Surrogate-model predictions

Task: estimate the ML-predicted r²SCAN+rVV10 result for a film of hexagonal ZrTe(11-20) on tetragonal MoSi2(001).
Answer: W_sep 2.07 J/m2

Q: What does ML-predicted r²SCAN+rVV10 give for a film of hexagonal Hf5Ge3(10-10) on hexagonal Ru(10-11)?
A: The W_sep is 5.22 J/m2.

Task: estimate the ML-predicted r²SCAN+rVV10 result for a film of cubic LaPd3(100) on cubic BN(100) (remark: this method failed a lab check: work of separation).
Answer: W_sep 2.43 J/m2

Q: What does ML-predicted r²SCAN+rVV10 give for a film of rhombohedral PdCoO2(01-15) on hexagonal NbN(10-12)?
A: The W_sep is 4 J/m2.

Task: estimate the ML-predicted r²SCAN+rVV10 result for a film of tetragonal CuInTe2(001) on cubic TmNiSb(100).
Answer: W_sep 1.76 J/m2

Task: estimate the ML-predicted r²SCAN+rVV10 result for a film of hexagonal NbGe2(10-10) on rhombohedral AgScO2(01-12) (remark: this method failed a lab check: work of separation).
Answer: W_sep 1.83 J/m2

Task: estimate the ML-predicted r²SCAN+rVV10 result for Im-3m Ta(110) on Cmce Ba5Sb4(201) (remark: this method failed a lab check: work of separation).
Answer: W_sep 1.88 J/m2

Q: What does ML-predicted r²SCAN+rVV10 give for a film of hexagonal MgB2(10-11) on tetragonal Si3Ge(112) [diamond structure (110)] (remark: this method failed a lab check: work of separation)?
A: The W_sep is 2.18 J/m2.

Q: What does ML-predicted r²SCAN+rVV10 give for P-3m1 MgBe2N2(10-11) on R-3c RhF3(10-14)?
A: The W_sep is 2.21 J/m2.

Task: estimate the ML-predicted r²SCAN+rVV10 result for a film of hexagonal Ti(10-11) on tetragonal ZrSiSe(001).
Answer: W_sep 2.47 J/m2

Task: estimate the ML-predicted r²SCAN+rVV10 result for a film of orthorhombic NiGe(011) on hexagonal NiSb(0001).
Answer: W_sep 2.91 J/m2

Task: estimate the ML-predicted r²SCAN+rVV10 result for a film of cubic Ag(111) on monoclinic YNbO4(22-1) (remark: this method failed a lab check: work of separation).
Answer: W_sep 0.7 J/m2

Task: estimate the ML-predicted r²SCAN+rVV10 result for Fm-3m Cs2SnCl6(110) on F-43m LuNiSb(110).
Answer: W_sep 1.49 J/m2

Task: estimate the ML-predicted r²SCAN+rVV10 result for Pb(111) in contact with MnP-structured PtSi(210) (remark: this method has passed no lab check, and failed one on pairs that react).
Answer: W_sep 1.35 J/m2

Task: estimate the ML-predicted r²SCAN+rVV10 result for a film of cubic Pd(111) on cubic RbAu(100) (remark: this method failed a lab check: work of separation).
Answer: W_sep 1.58 J/m2

Task: estimate the ML-predicted r²SCAN+rVV10 result for a film of tetragonal NbP(101) on GaSe(0001) [P63/mmc] (remark: this method failed a lab check: work of separation).
Answer: W_sep 0.39 J/m2